Predictions of a model fitted to DFT for possibly hypothetical materials (not first-principles results)

Sr<sub>0.5</sub>Pb<sub>0.5</sub>Zr<sub>0.5</sub>Hf<sub>0.5</sub>O<sub>3</sub>–La<sub>0.5</sub>Y<sub>0.5</sub>ScO<sub>3</sub> heterointerface, strained to PrBiO<sub>3</sub> (001) / an ML model of a dielectric-dependent hybrid with spin–orbit coupling (remark: this method failed a lab check) / valence band offset (Sr<sub>0.5</sub>Pb<sub>0.5</sub>Zr<sub>0.5</sub>Hf<sub>0.5</sub>O<sub>3</sub> relative to La<sub>0.5</sub>Y<sub>0.5</sub>ScO<sub>3</sub>) 0.6 eV